Learned estimates of DFT results for known or invented materials (not simulated directly).

At the ML-r²SCAN level, elpasolite Rb₂KInF₆ shows a hole mass of 6.3 m_e. At the ML-r2SCAN+rVV10, without spin-orbit coupling, averaged at 300 K, over all directions level, bismuth gallium selenide (BiGa₂Se₄) [P4/nnc, no. 126] shows a mean hole mass of 1.45 mₑ. According to ML-r2SCAN+U, Rb2VOF5 [Imm2] has a hole mass of 17.8 m_e. According to ML-r2SCAN+rVV10, Ni₁₄H₁₆CdN₁₀O₈ [P-1, no. 2] has a hole mass of 3.8 m_e. At the ML-r2SCAN+rVV10 level, thallium indium bromide (Tl₂In₃Br₅) [C2/m, no. 12] shows a hole mass of 0.39 m_e. At the ML-r²SCAN level, europium gadolinium hafnium selenide (EuGd₂Hf₃Se₁₀) [Pa-3, no. 205] shows a hole mass of 20.7 m_e. At the ML-r²SCAN level, aluminum tantalum nitride (AlTa₃N₆) [Ia-3, no. 206] shows a hole mass of 0.75 m_e. At the ML-r²SCAN level, Ba₃Ga₄B₂C₆ [Cm, no. 8] shows a hole mass of 0.67 m_e. At the ML-r²SCAN level, palladium hafnium titanium oxide (PdHf₂₄Ti₇O₆₄) [Cm, no. 8] shows a hole mass of 5.3 m_e. At the ML-r²SCAN level, Cs2TeOF4 [Cmcm] shows a hole mass of 20.7 m_e. According to ML-r2SCAN+rVV10, MgSiSe3 [P21/c] has a hole mass of 1.51 m_e. At the ML-r2SCAN+rVV10 level, Sr₄NTe₂F [I4/mmm, no. 139] shows a hole mass of 0.85 m_e. At the ML-r²SCAN level, Ra₂La₂MgTi₃O₁₂ [P-1, no. 2] shows a hole mass of 3.04 m_e. According to ML-r²SCAN, TiO(SO4) [Pnma] has a hole mass of 2.43 m_e. At the ML-r²SCAN level, Ba₆Bi₂Te₃O₁₈ [Immm, no. 71] shows a hole mass of 0.97 m_e. At the ML-r2SCAN+rVV10 level, GaRhCl6 [C2] shows a hole mass of 2.90 m_e. According to ML-r2SCAN+rVV10, ZnGa₃ON₃ [P3m1, no. 156] has a hole mass of 1.50 m_e. At the ML-r2SCAN+rVV10 level, C18H6Br2As2O2 [P21/c] shows a hole mass of 3.3 m_e. At the ML-r2SCAN+rVV10 level, mercury scandium selenide (HgSc₂Se₄) [P-42m, no. 111] shows a hole mass of 0.74 m_e. At the ML-r2SCAN+rVV10 level, PdIn2S4 [I-42m] shows a hole mass of 1.49 m_e. At the ML-r²SCAN level, Na5AlC2O8 [C2] shows a hole mass of 14.5 m_e. At the ML-r2SCAN+rVV10 level, C₅H₅Br₅ [P2₁/c, no. 14] shows a hole mass of 3.9 m_e. According to ML-r2SCAN+U, sodium magnesium rhodium oxide (Na₂MgRhO₄) [P2/m, no. 10] has a hole mass of 2.74 m_e. At the ML-r²SCAN level, Cs₂ZrCl₂F₄ [C2/m, no. 12] shows a hole mass of 7.8 m_e.